Formula; Symmetry; Method; Shear modulus [GPa]
Zn2Ag6Ru; I4/mmm; ML-r²SCAN; 35
Al4 Cu2 O17 Sb2 V2; P-3m1; ML-r2SCAN+rVV10; 58
Be3 Co1 O4; P3m1; ML-r2SCAN+U; 113
Ba4 O40 Tc25; P2/m; ML-PBEsol; 78
Mn1 O6 Ti2; P4_2/mnm; ML-r2SCAN+U; 123
Ge1 Pd5 Rh4; P4/m; ML-r²SCAN; 69
Bi9 Cu8 In9 O7; P4/mmm; ML-r2SCAN+rVV10; 20
Ta2PtBaBe2; Cmcm; ML-r²SCAN; 34
RuOSb3; P212121; ML-r²SCAN; 49
B8 Na1 Sc1; Cmmm; ML-r²SCAN; 109
Al1 B8; P-1; ML-r²SCAN; 163
Cu4 Sc3 Ti1; I4/mmm; ML-r²SCAN; 44
ZrIrAs; Pnma; ML-r²SCAN; 87
La2NiGa10; Pbam; ML-r²SCAN; 46
Al3 Na1 Sc4; Im-3m; ML-r²SCAN; 39
Pt4 S5 Zn1; I-4m2; ML-r2SCAN+rVV10; 31
Cs5Au5HgBi4; P2/c; ML-r²SCAN; 6
Bi2 Ni1 O6 Sn1; P2_1/c; ML-r2SCAN+U; 67
Bi1 Mo3 Te3; Imma; ML-r2SCAN+rVV10; 20
As1 C2 Pd3; P4/mmm; ML-r²SCAN; 46
Ca3 Ir1 Zn3; C2/m; ML-r²SCAN; 20
Mn2 Nb4 O11; P1; ML-r²SCAN; 63
O2 Pd8 Sn1; R3c; ML-r²SCAN; 32
NbCuGe2; P4/nmm; ML-r²SCAN; 90
La3 Ni1 O1; Pm-3m; ML-r²SCAN; 29
Cs2 Mo1 O2 S2; P2_1/c; ML-r2SCAN+rVV10; 8
Cs3 Pt7 Y10; R-3; ML-r²SCAN; 12
La1 Ni6 Sn6; Immm; ML-r²SCAN; 59
O8 Sn3 Ti1; P4_32_12; ML-r2SCAN+U; 87
Ge1 S3 Si1; P-3m1; ML-r²SCAN; 16
Mn2 Nb6 Pd36 Sc3 Zr9; Cm; ML-r²SCAN; 59
CoPdGe; Cmcm; ML-r²SCAN; 49